## Ac3TeO6(BO3) [P63], at 300 K
ML-r2SCAN meta-GGA results
isotopically pure lattice thermal conductivity: 2.51 W/(m K)

## (10$\bar{1}$4) Ti$_6$Ru$_7$Al surface [No. 148]
ML-r2SCAN meta-GGA results
surface energy: 3.04 J/m2